MgPSe3(0001)/BaSnO3(100) interface
functional: ML-r2SCAN+rVV10
remark: this method failed a lab check
work of separation: 0.38 J/m²

Pt2B(0001)/YSi(010) interface, lattice match 4
functional: ML-r2SCAN+rVV10
remark: this method failed a lab check
work of separation: 3.33 J/m²

MgRh2O4(111)/Ag2MoO4(110) interface
functional: ML-r2SCAN+rVV10
remark: this method failed a lab check
work of separation: 2.04 J/m²

HgCdTe2(100) [zincblende (110)]/WN(0001) interface
functional: ML-r2SCAN+rVV10
remark: this method failed a lab check
work of separation: 2.47 J/m²

Cmcm SrSn(010) on R-3 BaSiF6(01-12), fit 2
functional: ML-r2SCAN+rVV10
remark: this method failed a lab check
work of separation: 0.44 J/m²

Pmmn Cu3Sn(100) on Pn-3m Cu2O(111)
functional: ML-r2SCAN+rVV10
remark: this method failed a lab check
work of separation: 1.73 J/m²

Pt3Si(10-1)/Lu2O3(110) interface
functional: ML-r2SCAN+rVV10
remark: this method failed a lab check
work of separation: 1.80 J/m²

SrHfO3(010)/AlF3(01-12) interface
functional: ML-r2SCAN+rVV10
remark: this method failed a lab check
work of separation: 1.14 J/m²

Ti3AlN(100)/SiGe(110) interface
functional: ML-r2SCAN+rVV10
remark: this method failed a lab check
work of separation: 2.65 J/m²

Ca2Ga2O5(110)/PbS(100) interface
functional: ML-r2SCAN+rVV10
remark: this method failed a lab check
work of separation: 0.87 J/m²

SrTiO3(110)/BaMg2Bi2(0001) interface
functional: ML-r2SCAN+rVV10
remark: this method failed a lab check
work of separation: 0.91 J/m²

Ir(110)/NbC(100) interface
functional: ML-r2SCAN+rVV10
remark: this method failed a lab check
work of separation: 3.98 J/m²

CrO2(110)/Zr3O(10-11) interface
functional: ML-r2SCAN+rVV10
remark: this method failed a lab check
work of separation: 5.08 J/m²

ScPt(110)/monoclinic Ga2O3(100) interface
functional: ML-r2SCAN+rVV10
remark: this method failed a lab check
work of separation: 1.61 J/m²

ZnGa2O4(100)/YF3(010) interface
functional: ML-r2SCAN+rVV10
remark: this method failed a lab check
work of separation: 1.29 J/m²

Pm-3m PrHg(110) on I-42d AgGaSe2(110)
functional: ML-r2SCAN+rVV10
remark: this method failed a lab check
work of separation: 1.68 J/m²

Ti2GaN(0001)/AlN(10-10) interface
functional: ML-r2SCAN+rVV10
remark: this method failed a lab check
work of separation: 3.28 J/m²

Ge2ON2(110)/Pt3Ge2(100) interface
functional: ML-r2SCAN+rVV10
remark: this method failed a lab check
work of separation: 2.02 J/m²

cubic GaN(110)/SrF2(111) interface
functional: ML-r2SCAN+rVV10
remark: this method failed a lab check
work of separation: 0.91 J/m²

MgO(100)/Ca3Ti2O7(100) interface
functional: ML-r2SCAN+rVV10
remark: this method failed a lab check
work of separation: 1.09 J/m²

Ir2P(100)/YIr2(100) interface
functional: ML-r2SCAN+rVV10
remark: this method failed a lab check
work of separation: 4.97 J/m²

δ-NbN(100)/Hf3Si2(111) interface
functional: ML-r2SCAN+rVV10
remark: this method failed a lab check
work of separation: 2.97 J/m²

rhombohedral LaAlO3(11-20)/Pt(111) interface
functional: ML-r2SCAN+rVV10
remark: this method failed a lab check
work of separation: 1.66 J/m²

cubic GaN(110)/NdScO3(001) interface
functional: ML-r2SCAN+rVV10
remark: this method failed a lab check
work of separation: 2.54 J/m²